Properties predicted by machine learning for known or invented materials.

CoRh6Zn [P4/mmm]
functional: ML-DFT (r2SCAN)
average sound velocity: 3.35 km/s

Ba10Zr3ZnF34 [R3]
functional: ML-DFT (r2SCAN)
average sound velocity: 2.55 km/s

AlB4 [R-3m]
functional: ML-DFT (r2SCAN)
average sound velocity: 7.23 km/s

rhombohedral CsSiSr2 [#160]
functional: ML-r²SCAN+rVV10
average sound velocity: 1.69 km/s

triclinic AgAlI4O12 [#2]
functional: ML-r²SCAN+rVV10
average sound velocity: 2.41 km/s

HoRhSi4 [Cmcm]
functional: ML-DFT (r2SCAN)
average sound velocity: 3.53 km/s

CrZn3P4 [Pca21]
functional: ML-r²SCAN+rVV10
average sound velocity: 3.51 km/s

TiAu2 [P6/mmm]
functional: ML-DFT (r2SCAN)
average sound velocity: 2.05 km/s

hexagonal Ir4Mo3Pd4V [#189]
functional: ML-DFT (r2SCAN)
average sound velocity: 3.16 km/s

Sr28Ca3La2GdLu14 [Pmm2]
functional: ML-DFT (r2SCAN)
average sound velocity: 1.83 km/s

tetragonal Ag4CaSr3 [#123]
functional: ML-DFT (r2SCAN)
average sound velocity: 1.87 km/s

Sr6Ca3Cr2BiSe15 [P-1]
functional: ML-DFT (r2SCAN)
average sound velocity: 2.37 km/s

orthorhombic Cd3MgO4 [#47]
functional: ML-DFT (r2SCAN)
average sound velocity: 3.28 km/s

monoclinic Ba3NiO9Rh2 [#5]
functional: ML-r²SCAN+U
average sound velocity: 3.18 km/s

Mg3Al2O10 [C2/m]
functional: ML-r²SCAN+U
average sound velocity: 5.02 km/s

Hf3SiC4 [Cmmm]
functional: ML-DFT (r2SCAN)
average sound velocity: 4.53 km/s